Surrogate-model predictions for known or invented materials

crystal & space group & method & estimated direct gap E_g,dir with spin-orbit coupling included [eV] \\
\hline
thallium barium tantalum selenide Tl3Ba2TaSe6 & P-1, no. 2 & ML-r²SCAN+rVV10 & 2.1 \\